Values estimated by a neural network for known or invented materials (not calculations):

We ran ML-r2SCAN+rVV10 with HSE06 band edges on the R-3c AlF3 (10-14)/Pmc21 ScAlN2 (110) [wurtzite (10-10)] interface and found that its VBO (AlF3 relative to ScAlN2) is -5.1 eV.

We ran ML-r2SCAN+rVV10 with HSE06 band edges on the Fddd Ag2SO4 (001)/Cccm SrGa2Te4 (010) interface and found that its VBO (Ag2SO4 relative to SrGa2Te4) is -1.5 eV.

We ran ML-r2SCAN+rVV10 with HSE06 band edges on the Fm-3m BaF2 (110)/Pmmn CrSBr (001) interface and found that its VBO (BaF2 relative to CrSBr) is -1.4 eV.

When the Pa-3 MgTe2 (100)/F-43m InP (100) interface, coincidence cell 2 is calculated with ML-r2SCAN+rVV10 with HSE06 band edges, the VBO (MgTe2 relative to InP) is 0.3 eV.